Machine-learning estimates, not calculations

[estimated HSE06] 2H-WS2 (P63/mmc), complex of one La atom in place of a host W atom and an interstitial H atom at nearest-neighbour separation: binding energy (positive if they attract) (La_W(-2) + H_i(+1) → La_W–H_i(-1)) = 1.64 eV